ML estimates.

Calculations on CaLaNi2In4 (Amm2) with ML-r²SCAN yield an elastic stiffness constant C33 of 102 GPa.
With ML-r2SCAN+rVV10, we obtain for LiVP2Se6 (P1) an elastic stiffness constant C33 of 29 GPa.
Calculations on Mn4Al8Pd27Pt9 (P4/mmm) with ML-r²SCAN yield an elastic stiffness constant C33 of 237 GPa.
With ML-r²SCAN, we obtain for NbAu2(SO4)4 (C2/m) an elastic stiffness constant C33 of 44 GPa.